Machine-learning estimates, not calculations

crystal & symmetry & system & theory & remark & result \\
\hline
diamond & - & one K atom in place of a host C atom directly beside the Si_C substitutional defect & ML-estimated HSE06 & - & binding energy (Fermi level at mid-gap) 1.9 eV \\
silicon & - & first-neighbour pair formed by the Mn_i defect and substitutional Bi on the Si site & ML-estimated HSE06 & - & energy gain upon Bi_Si(+1) + Mn_i(+1) → Bi_Si–Mn_i(+2) -0.16 eV \\
anatase (TiO2) & - & first-neighbour pair formed by Cr at an interstitial site and Li on the Ti sublattice & ML-predicted HSE06 & - & fixed-charge binding energy (q = -1) 1.36 eV \\
HfZrO4 & Pc & N_O substitution paired with Y at a Zr site, an ordered alloy & ML-HSE06 & - & association energy for N_O(+3) + Y_Zr(-1) → N_O–Y_Zr(+2) 0.59 eV \\
β-Ga2O3 & - & N_i-O_i complex & estimated HSE06 & - & binding energy for N_i(-1) + O_i(-2) → N_i–O_i(-3) 0.04 eV \\
rhombohedral LaAlO3 & - & W on interstitial sites [+3] & surrogate r2SCAN & - & migration energy 2.21 eV \\
3C-SiC & - & Ni_i defect directly beside Mg on the Si sublattice & surrogate HSE06 & shallow levels aren't counted & ε(0/-1) above the valence band maximum 1.43 eV \\
wurtzite BeO & - & single Ag atom replacing Be adjacent to one F atom in an interstitial position & ML-estimated HSE06 & shallow levels aren't counted & E_C − ε(-1/-2) 5.79 eV \\